Approximate values from a learned model for possibly hypothetical materials.

Formula & Space group & Functional & Birefringence in the long-wavelength limit \\
\hline
NiFeAlO4 & Imma & ML-r2SCAN+U shifted to the HSE06 gap & 0.045 \\
Cs2MoO2F4 & I4/mmm & ML-r2SCAN+rVV10 shifted to the HSE06 gap & 0.31 \\
KLiSe & Pnma, no. 62 & ML-r2SCAN+rVV10 shifted to the HSE06 gap & 0.0177 \\
LaCrF$_5$ & C2/c, no. 15 & ML-r2SCAN+U shifted to the HSE06 gap & 0.0244 \\
Na$_2$TlAl$_3$F$_{12}$ & R-3m, no. 166 & ML-r2SCAN shifted to the HSE06 gap & 0.0088 \\
Ba2InO3At & P4/nmm & ML-r2SCAN+rVV10 shifted to the HSE06 gap & 0.0258 \\
C17H18ClNO & P-1 & ML-r2SCAN+rVV10 shifted to the HSE06 gap & 0.30 \\
Zn$_2$VO(SO$_4$)$_2$ & P2$_1$2$_1$2$_1$, no. 19 & ML-r2SCAN+U shifted to the HSE06 gap & 0.044 \\